According to ML-r²SCAN, Ag2MgSe2S6 (C2/c) has a second-order elastic constant C44 of 15.9 GPa.

At the ML-r²SCAN level, PbNi6Ca12 (Im-3) shows a second-order elastic constant C44 of 18.8 GPa.